Properties predicted by machine learning for real and hypothetical materials (not first-principles results):

ML-HSE06+SOC run on ZnSe/In0.75Al0.25As0.25P0.75 on GaSb(001) (remark: this method failed a lab check) finished: valence band offset (ZnSe relative to In0.75Al0.25As0.25P0.75) = -0.29 eV
ML-HSEsol run on Tb2SiO5 (Pnnm) (remark: 4f levels left out) finished: predicted VBM–CBM gap = 6.10 eV
an ML model of the study of adsorption in HSE06 (starting from r²SCAN+rVV10's structures) run on orthorhombic MgAgPd (Pnma), (001) slab finished: E_ads of CO (HSE06) = -0.61 eV
ML-DFT-r2SCAN run on trigonal Ti2Ge2Se5 (P-3m1) finished: bulk elastic modulus = 29.9 GPa
ML-DFT-r2SCAN run on amorphous Ni0.22B0.07N0.71 (remark: a learned potential made the glass) finished: energy of formation ΔEf = -0.05 eV per atom
ML-r²SCAN with HSE06 band edges run on monoclinic Sr2Ti3O8 (C2/m), N_O, in the growth that favours it most (remark: further charges may be stable) finished: defect formation energy at mid-gap = 1.92 eV
ML-DFT-r2SCAN run on Ca6MgO7 (R-3m) finished: effective mass of a hole (m*h) = 1.91 mₑ
ML-DFT-PBEsol run on hexagonal Fe2Co5Ni5 (P-62m) finished: intrinsic resistivity at 300 K = 3.07 μΩ-cm
ML-DFT-r2SCAN run on orthorhombic Sr2LaVN4 (Pmn21) finished: shear modulus G = 22.8 GPa
ML-DFT-r2SCAN run on Si (111) covered by Y2C, with segregated Ca finished: interface energy = -0.46 J m⁻²
ML-r²SCAN+rVV10 run on amorphous Si66Al29Ti5 oxide (remark: a learned potential made the glass) finished: modulus of elasticity in tension = 76 GPa
ML-r²SCAN+rVV10 run on amorphous germanium tantalum hafnium yttrium oxynitride (Ta/(Ge+Ta+Hf+Y) = 0.38, Hf/(Ge+Ta+Hf+Y) = 0.14, Y/(Ge+Ta+Hf+Y) = 0.09, N/(N+O) = 0.16) (remark: a learned potential made the glass) finished: modulus of elasticity in tension = 98 GPa